Surrogate-model predictions for materials that may not exist:

With ML-r2SCAN+rVV10, averaged at 300 K, we obtain for thallous chromate (Tl2CrO4) [Pnma] a mean hole mass of 1.9 mₑ.

Calculations on InAg4Hg2F9 [R-3] with ML-r²SCAN yield a hole mass of 6 m_e.